Surrogate-model predictions

Task: estimate the surrogate r²SCAN+rVV10 result for ScPd3(111) [Pm-3m] on Ta2Ni(110) [I4/mcm].
Answer: ideal work of separation 4.4 J/m^2

Task: estimate the surrogate r²SCAN+rVV10 result for CaSnO3(001) [Pnma] on SrTiO3(110) [Pm-3m].
Answer: ideal work of separation 2.96 J/m^2

Q: What does surrogate r²SCAN+rVV10 give for Ru(10-10) [P63/mmc] on BaAu2O4(110) [I41/a] (remark: this method failed a lab check: work of separation)?
A: The ideal work of separation is 2.4 J/m^2.

Task: estimate the surrogate r²SCAN+rVV10 result for RuAl(110) [Pm-3m] on Tl(10-11) [P63/mmc].
Answer: ideal work of separation 2.08 J/m^2

Task: estimate the surrogate r²SCAN+rVV10 result for the Ca(001)/TiAl-ended Ti3AlC(111) (antiperovskite type) interface (remark: this method has passed no lab check, and failed one on pairs that react).
Answer: ideal work of separation 1.81 J/m^2

Q: What does surrogate r²SCAN+rVV10 give for ZrSi2(001) [Cmcm] on NdCd(110) [Pm-3m]?
A: The ideal work of separation is 2.21 J/m^2.

Q: What does surrogate r²SCAN+rVV10 give for MgCu2(100) [Fd-3m] on Cr3Si(100) [Pm-3n]?
A: The ideal work of separation is 3.21 J/m^2.

Q: What does surrogate r²SCAN+rVV10 give for Zr3Te(100) [I-4] on VFeSb(100) [F-43m] (remark: this method failed a lab check: work of separation)?
A: The ideal work of separation is 3.05 J/m^2.

Q: What does surrogate r²SCAN+rVV10 give for TaN(100) [Fm-3m] on ZnAl2Te4(100) [I-4] (remark: this method failed a lab check: work of separation)?
A: The ideal work of separation is 0.53 J/m^2.

Q: What does surrogate r²SCAN+rVV10 give for TaTe2(20-1) [C2/m] on Pd3B(010) [Pnma]?
A: The ideal work of separation is 1.41 J/m^2.

Q: What does surrogate r²SCAN+rVV10 give for Pm-3m TiIr3(111) on Fm-3m Pt(111)?
A: The ideal work of separation is 5.39 J/m^2.

Q: What does surrogate r²SCAN+rVV10 give for DyH2(111) [Fm-3m] on Mo(100) [Im-3m]?
A: The ideal work of separation is 2.81 J/m^2.

Q: What does surrogate r²SCAN+rVV10 give for Th(100) [Fm-3m] on TmAu(110) [Pm-3m]?
A: The ideal work of separation is 2.19 J/m^2.

Q: What does surrogate r²SCAN+rVV10 give for CuSe2(101) [Pnnm] on Co(0001) [P63/mmc]?
A: The ideal work of separation is 2.49 J/m^2.

Task: estimate the surrogate r²SCAN+rVV10 result for WP2(010) [Cmc21] on RbCl(100) [Fm-3m] (remark: this method failed a lab check: work of separation).
Answer: ideal work of separation 0.25 J/m^2

Q: What does surrogate r²SCAN+rVV10 give for YZn(110) [Pm-3m] on LiCl(100) [Fm-3m] (remark: this method failed a lab check: work of separation)?
A: The ideal work of separation is 0.42 J/m^2.

Task: estimate the surrogate r²SCAN+rVV10 result for MoO2(010) [P21/c] on MnPt(101) [P4/mmm].
Answer: ideal work of separation 1.92 J/m^2

Q: What does surrogate r²SCAN+rVV10 give for TaSi2(0001) [P6422] on Bi2Se3O10(100) [C2/c] (remark: this method failed a lab check: work of separation)?
A: The ideal work of separation is 2.36 J/m^2.

Task: estimate the surrogate r²SCAN+rVV10 result for LaMg(100) [Pm-3m] on PdTe(10-10) [P63/mmc].
Answer: ideal work of separation 2.44 J/m^2

Task: estimate the surrogate r²SCAN+rVV10 result for CsCl(100) [Pm-3m] on CuGaO2(01-12) [R-3m].
Answer: ideal work of separation 0.61 J/m^2

Q: What does surrogate r²SCAN+rVV10 give for Fm-3m ThGe(100) on I41/amd ThCl4(001) (remark: this method failed a lab check: work of separation)?
A: The ideal work of separation is 0.63 J/m^2.

Task: estimate the surrogate r²SCAN+rVV10 result for LiO(0001) [P63/mmc] on MgI2(0001) [P-3m1].
Answer: ideal work of separation 0.27 J/m^2

Task: estimate the surrogate r²SCAN+rVV10 result for NiSi(001) [Pnma] on Nb2AlC(0001) [P63/mmc].
Answer: ideal work of separation 4.41 J/m^2

Q: What does surrogate r²SCAN+rVV10 give for R-3m RbSmO2(0001) on Cmcm CsCuO(010)?
A: The ideal work of separation is 0.47 J/m^2.

Task: estimate the surrogate r²SCAN+rVV10 result for MoB2(10-14) [R-3m] on TcP3(100) [Pnma] (remark: this method failed a lab check: work of separation).
Answer: ideal work of separation 2.44 J/m^2

Task: estimate the surrogate r²SCAN+rVV10 result for MoSi2(110) [I4/mmm] on Ta(111) [Im-3m].
Answer: ideal work of separation 4.46 J/m^2

Task: estimate the surrogate r²SCAN+rVV10 result for CaCl2(110) [Pnnm] on MnF2(101) [P42/mnm].
Answer: ideal work of separation 0.61 J/m^2

Task: estimate the surrogate r²SCAN+rVV10 result for PdTe(10-10) [P63/mmc] on V(100) [Im-3m].
Answer: ideal work of separation 3.32 J/m^2

Q: What does surrogate r²SCAN+rVV10 give for the TiN(001)/TiC(110) (rock salt type) interface (remark: this method has passed no lab check, and failed one on pairs that react)?
A: The ideal work of separation is 3.14 J/m^2.

Q: What does surrogate r²SCAN+rVV10 give for Pa(110) [I4/mmm] on PtSn(10-10) [P63/mmc]?
A: The ideal work of separation is 3.08 J/m^2.

Task: estimate the surrogate r²SCAN+rVV10 result for W2B(211) [I4/mcm] on Li(100) [Im-3m].
Answer: ideal work of separation 2.46 J/m^2

Task: estimate the surrogate r²SCAN+rVV10 result for Rh(001) on Mg-ended KMgF3(001) (cubic perovskite structure) (remark: this method failed a lab check: a work of adhesion's change between two substrates).
Answer: ideal work of separation 0.65 J/m^2